monolayer antimonene on Ag(110) by ML-r2SCAN+rVV10 with HSE06 band edges (remark: this method failed a lab check) -> electron barrier 0.60 eV
monolayer PdSe2 on VSe2 by ML-r2SCAN+rVV10 with HSE06 band edges (remark: this method failed a lab check) -> electron barrier 1.44 eV
single-layer TiS3 in contact with MoSi2(110) by ML-r2SCAN+rVV10 with HSE06 band edges (remark: this method failed a lab check) -> electron barrier 0.16 eV
single-layer HfSe2 in contact with HfSiS by ML-r2SCAN+rVV10 with HSE06 band edges (remark: this method failed a lab check) -> electron barrier 0.25 eV